ML estimates for materials that may not exist (not calculations).

According to ML-r²SCAN+rVV10, SnBi2SbAuN4 [P-4m2] has a shear sound velocity of 1.92 km/s.

According to ML-r2SCAN meta-GGA, Y3ScRh12C4 [P4_2/m] has a shear sound velocity of 2.88 km/s.

According to ML-r2SCAN meta-GGA, Y2CaAu [P4/mmm] has a shear sound velocity of 2.04 km/s.

According to ML-r2SCAN meta-GGA, V4GeC2As [P-6m2] has a shear sound velocity of 4.08 km/s.

According to ML-r2SCAN meta-GGA, TiNiPdCu [Pmmm] has a shear sound velocity of 2.74 km/s.

According to ML-r²SCAN+U, CaVOF4 [Pca2_1] has a shear sound velocity of 3.12 km/s.

At the ML-r2SCAN meta-GGA level, CaYSc4O8 [P2_1/m] shows a shear sound velocity of 4.60 km/s.

At the ML-r²SCAN+rVV10 level, Sr2InSn5Te3As2 [Pmmn] shows a shear sound velocity of 1.98 km/s.